Estimates for ideal, clean interfaces

According to ML-r2SCAN+rVV10, P4/mmm FeNi(100) on I-42d CuGaS2(110) (remark: this method failed a lab check: work of separation) has a work of separation of 1.96 J/m². At the ML-r2SCAN+rVV10 level, Pm-3m NiAl(111) on P4/mmm TaRu(101) shows a work of separation of 4.13 J/m². At the ML-r2SCAN+rVV10 level, SrTl(110) deposited on Mo2B(001) shows a work of separation of 2.26 J/m². According to ML-r2SCAN+rVV10, TiAl(101) deposited on NaNO3(0001) (remark: this method failed a lab check: work of separation) has a work of separation of 3.03 J/m². According to ML-r2SCAN+rVV10, Fd-3m ScNi2(100) on R-3m GaGeTe(0001) (remark: this method failed a lab check: work of separation) has a work of separation of 1.57 J/m². According to ML-r2SCAN+rVV10, SrY2O4(001) deposited on XeF4(10-2) has a work of separation of 1.44 J/m². At the ML-r2SCAN+rVV10 level, BaPd(010) deposited on TaO2(110) shows a work of separation of 1.28 J/m². At the ML-r2SCAN+rVV10 level, PtIn2(110) deposited on MgO(100) (remark: this method failed a lab check: work of separation) shows a work of separation of 0.49 J/m². According to ML-r2SCAN+rVV10, Pnnm NiSb2(110) on P63/mmc MoS2(0001) (remark: this method failed a lab check: work of separation) has a work of separation of 0.49 J/m². According to ML-r2SCAN+rVV10, ZnTe(110) deposited on TlSbTe2(10-14) has a work of separation of 0.5 J/m². According to ML-r2SCAN+rVV10, Dy(10-11) deposited on rhombohedral MoS2(0001) (remark: this method failed a lab check: work of separation) has a work of separation of 1.71 J/m². At the ML-r2SCAN+rVV10 level, CuInS2(110) deposited on LaScO3(100) shows a work of separation of 1.13 J/m². At the ML-r2SCAN+rVV10 level, YPt2(100) deposited on Ir3Ge7(100) shows a work of separation of 2.63 J/m². At the ML-r2SCAN+rVV10 level, Ti(10-11) deposited on Ni2In3(10-10) shows a work of separation of 3.87 J/m². According to ML-r2SCAN+rVV10, Sr(111) on RuO2(110) (rutile structure) (remark: this method has passed no lab check, and failed one on pairs that react) has a work of separation of 3.36 J/m². At the ML-r2SCAN+rVV10 level, C2/m Nb2Se(001) on P21212 Pd7Se4(010) shows a work of separation of 1.68 J/m². According to ML-r2SCAN+rVV10, LiTl(110) deposited on NiMnSb(111) has a work of separation of 1.86 J/m². At the ML-r2SCAN+rVV10 level, cubic TaN(100) deposited on RbCaF3(100) (remark: this method failed a lab check: work of separation) shows a work of separation of 1.39 J/m². According to ML-r2SCAN+rVV10, RuAl(110) deposited on Mg(10-11) has a work of separation of 2.71 J/m². At the ML-r2SCAN+rVV10 level, P4/mmm CoPt(001) on Pnnm InS(010) (remark: this method failed a lab check: work of separation) shows a work of separation of 2.89 J/m². According to ML-r2SCAN+rVV10, Zr3Ge(100) deposited on Pt(100) has a work of separation of 5.62 J/m². At the ML-r2SCAN+rVV10 level, NbGe2(0001) deposited on NdB6(111) shows a work of separation of 2.2 J/m². According to ML-r2SCAN+rVV10, Ni(001) on Li2O(110) (antifluorite structure) (remark: this method failed a lab check: a work of adhesion's change between two substrates) has a work of separation of 1.42 J/m². According to ML-r2SCAN+rVV10, Th(100) deposited on Au(111) has a work of separation of 3.17 J/m².